Surrogate-model predictions

Compound  Case  Method  Pair binding energy for a Fermi level at the host's own trapped hole's level [eV]
β-Ga2O3  complex of calcium at a gallium site and lutetium substituting for gallium  ML-estimated HSE06  0.18